Machine-learning estimates, not calculations

When interstitial F next to interstitial Na in diamond-cubic Ge (space group Fd-3m) is calculated with ML-DFT-HSE06, the binding energy (positive if they attract) (F_i(-1) + Na_i(+1) → F_i–Na_i(0)) is 0.53 eV.

When Mg on Hf's site next to Na on Hf's site in monoclinic HfO2 (space group P21/c) is calculated with estimated DFT-HSE06, the binding energy (positive if they attract) (Mg_Hf(-2) + Na_Hf(-1) → Mg_Hf–Na_Hf(-3)) is 0.52 eV.

We ran estimated DFT-HSE06 on a substitutional C impurity at the Zr site next to a vacant Zr site (C<sub>Zr</sub>–Va<sub>Zr</sub>) in baddeleyite (ZrO<sub>2</sub>) and found that its binding energy (positive if they attract) (C_Zr(+1) + v_Zr(0) → C_Zr–v_Zr(+1)) is 1.1 eV.

When a substitutional Sb impurity at the Si site next to an interstitial F atom (Sb<sub>Si</sub>–F<sub>i</sub>) in 4H-SiC (space group P6<sub>3</sub>mc, no. 186) is calculated with estimated DFT-HSE06, the binding energy (positive if they attract) (Sb_Si(+1) + F_i(+1) → Sb_Si–F_i(+2)) is -0.45 eV.